These calculated values have been blurred a little, so none is exact

crystal	system	method	remark	transition level above valence band (+8/+6) [eV]
monoclinic HfO2	S in place of one O atom	approximate HSE06	S_O(+8) may not be converged; the host may rearrange around S_O(+6); S_O(+6) may not be converged	0.67